Properties predicted by machine learning for possibly hypothetical materials

K(110)/SiO₂(001) (α-cristobalite type) interface by ML-r²SCAN+rVV10 with HSE06 band edges => electron injection barrier 2.20 eV
Cu₃Au(111)/rhombohedral trifluoride-structured AlF₃(011̄2) interface by ML-r²SCAN+rVV10 with HSE06 band edges => electron injection barrier 2.10 eV